Surrogate-model predictions

We ran estimated HSE06 on sodium at the zinc position next to nitrogen in an interstitial position in B4 zinc oxide and found that its E$_{b}$ for Fermi energy at the valence band edge (positive if bound) is 1.61 eV.
When cadmium at the zinc position next to scandium at the indium position in monoclinic IGZO (#10) (ordered alloy phase) is calculated with estimated HSE06, the E$_{b}$ for Fermi energy at the valence band edge (positive if bound) is 0.07 eV.
When Ga on Mg's site next to S on O's site in MgO (Fm-3m) is calculated with ML-HSE06, the E$_{b}$ for ($\mathrm{Ga_{Mg}}$-$\mathrm{S_{O}}$)$^{-}$ from $\mathrm{Ga_{Mg}}^{-}$ + $\mathrm{S_{O}}^{0}$ (positive if bound) is 0.68 eV.
When boron at the carbon position next to yttrium at the carbon position in 4H-silicon carbide is calculated with ML-predicted HSE06, the E$_{b}$ for ($\mathrm{B_{C}}$-$\mathrm{Y_{C}}$)$^{0}$ from $\mathrm{B_{C}}^{-}$ + $\mathrm{Y_{C}}^{+}$ (positive if bound) is 1.16 eV.